Rough figures, taken from calculations and perturbed at random

Within approximate HSE06, the Ga vacancy paired with substitutional In on the Ga site (V_Ga–In_Ga) in zinc-blende gallium monoarsenide (F-43m) (remark: In_Ga–v_Ga can rearrange into a lower defect; v_Ga can rearrange into a lower defect) is found to have a pair binding energy for E_F = E_v + E_g/2 (energy released on pairing) of 0.36 eV.